Properties predicted by machine learning for known or invented materials

ML-DFT (r2SCAN) run on orthorhombic PtAlP [Pnma, No. 62] finished: intraband plasma frequency = 2.29 eV